Estimated by a model fitted to DFT

Calculations on rhombohedral Al<sub>2</sub>O<sub>3</sub> (01-12) on top of orthorhombic Ag<sub>2</sub>BaSnS<sub>4</sub> (001) with ML-predicted r²SCAN+rVV10 yield a work of separation W<sub>sep</sub> of 0.7 J m⁻².
With ML-predicted r²SCAN+rVV10, we obtain for P6/mmm La10Si8O3(10-10) on Cmcm NiB(010) a work of separation W<sub>sep</sub> of 2.3 J m⁻².
Calculations on cubic HoTl (100) on top of hexagonal Re (10-11) with ML-predicted r²SCAN+rVV10 yield a work of separation W<sub>sep</sub> of 3.8 J m⁻².
With ML-predicted r²SCAN+rVV10, we obtain for Fm-3m ScB12(100) on P63mc InN(10-10) (remark: this method failed a lab check: work of separation) a work of separation W<sub>sep</sub> of 2.5 J m⁻².
With ML-predicted r²SCAN+rVV10, we obtain for orthorhombic HfSi (210) on top of tetragonal CaZnF<sub>4</sub> (001) (remark: this method failed a lab check: work of separation) a work of separation W<sub>sep</sub> of 1.3 J m⁻².
Calculations on tetragonal Ni<sub>3</sub>P (100) on top of orthorhombic LiC (101) with ML-predicted r²SCAN+rVV10 (remark: this method failed a lab check: work of separation) yield a work of separation W<sub>sep</sub> of 1.2 J m⁻².
With ML-predicted r²SCAN+rVV10, we obtain for hexagonal LaGa<sub>2</sub> (10-11) on top of rhombohedral CdCN<sub>2</sub> (01-12) (remark: this method failed a lab check: work of separation) a work of separation W<sub>sep</sub> of 1.2 J m⁻².
With ML-predicted r²SCAN+rVV10, we obtain for Fm-3m LaS(100) on R-3m TlSbTe2(10-14) (remark: this method failed a lab check: work of separation) a work of separation W<sub>sep</sub> of 1.4 J m⁻².
With ML-predicted r²SCAN+rVV10, we obtain for cubic V (110) on top of cubic BN (100) (remark: this method failed a lab check: work of separation) a work of separation W<sub>sep</sub> of 5.1 J m⁻².
Calculations on Pnma ZrGe(001) on I4/mmm VNi3(101) with ML-predicted r²SCAN+rVV10 yield a work of separation W<sub>sep</sub> of 3.7 J m⁻².
Calculations on the Ta (110)–FeB-structured TiSi (210) interface with ML-predicted r²SCAN+rVV10 (remark: this method has passed no lab check, and failed one on pairs that react) yield a work of separation W<sub>sep</sub> of 4 J m⁻².
With ML-predicted r²SCAN+rVV10, we obtain for hexagonal Ti<sub>5</sub>Si<sub>3</sub> (10-11) on top of cubic LiI (111) (remark: this method failed a lab check: work of separation) a work of separation W<sub>sep</sub> of 0.9 J m⁻².
With ML-predicted r²SCAN+rVV10, we obtain for tetragonal MnAl (001) on top of tetragonal TaO<sub>2</sub> (100) a work of separation W<sub>sep</sub> of 2.3 J m⁻².
Calculations on tetragonal Ta<sub>5</sub>Si<sub>3</sub> (110) on top of cubic TlBr (110) with ML-predicted r²SCAN+rVV10 (remark: this method failed a lab check: work of separation) yield a work of separation W<sub>sep</sub> of 1.4 J m⁻².
Calculations on cubic Ta (100) on top of tetragonal HfO<sub>2</sub> (001) with ML-predicted r²SCAN+rVV10 (remark: this method failed a lab check: work of separation) yield a work of separation W<sub>sep</sub> of 2.4 J m⁻².
Calculations on P42/mnm TaO2(100) on P63/mmc InGaO3(0001) with ML-predicted r²SCAN+rVV10 (remark: this method failed a lab check: work of separation) yield a work of separation W<sub>sep</sub> of 2 J m⁻².
Calculations on cubic LaZn (111) on top of cubic Li (110) with ML-predicted r²SCAN+rVV10 yield a work of separation W<sub>sep</sub> of 1.3 J m⁻².
With ML-predicted r²SCAN+rVV10, we obtain for cubic NaBr (100) on top of cubic ZnAl<sub>2</sub>O<sub>4</sub> (100) a work of separation W<sub>sep</sub> of 0.9 J m⁻².
Calculations on monoclinic Pt<sub>5</sub>Se<sub>4</sub> (001) on top of tetragonal InGaP<sub>2</sub> (100) [zincblende (110)] with ML-predicted r²SCAN+rVV10 (remark: this method failed a lab check: work of separation) yield a work of separation W<sub>sep</sub> of 0.8 J m⁻².
With ML-predicted r²SCAN+rVV10, we obtain for Fm-3m VN(100) on Pm-3m Na3OCl(110) (remark: this method failed a lab check: work of separation) a work of separation W<sub>sep</sub> of 0.6 J m⁻².
Calculations on cubic Cr<sub>3</sub>Si (111) on top of hexagonal WSe<sub>2</sub> (0001) with ML-predicted r²SCAN+rVV10 (remark: this method failed a lab check: work of separation) yield a work of separation W<sub>sep</sub> of 1.3 J m⁻².
With ML-predicted r²SCAN+rVV10, we obtain for cubic ZrC (100) on top of cubic HfRu (100) a work of separation W<sub>sep</sub> of 5 J m⁻².
With ML-predicted r²SCAN+rVV10, we obtain for orthorhombic BiInO<sub>3</sub> (100) on top of cubic SrTiO<sub>3</sub> (100) a work of separation W<sub>sep</sub> of 1.3 J m⁻².
With ML-predicted r²SCAN+rVV10, we obtain for orthorhombic SrRuO<sub>3</sub> (010) on top of hexagonal Hf<sub>5</sub>Al<sub>3</sub>N (10-10) a work of separation W<sub>sep</sub> of 4.2 J m⁻².